Estimated by a model fitted to DFT

wurtzite AlN, hafnium-lutetium pair (HfAl–LuAl) by surrogate DFT-HSE06 => binding energy (positive if they attract) (Hf_Al(+1) + Lu_Al(0) → Hf_Al–Lu_Al(+1)) 0.01 eV
alpha-Al2O3 [R-3c], vacancy of O next to interstitial K by ML-predicted DFT-HSE06 (remark: shallow levels aren't counted) => transition level above valence band (0/-1) 7.3 eV